Surrogate-model predictions

Compound & Theory & Work of separation W$_{sep}$ [J/m2] \\
\hline
lanthanum gallate (110) on a lanthanum ferrite (110) substrate & ML-estimated r²SCAN+rVV10 & 3.2 \\